ML estimates for possibly hypothetical materials.

MgSe2O5 [#1] | ML-r²SCAN | cohesive energy per atom 4.0 eV atom⁻¹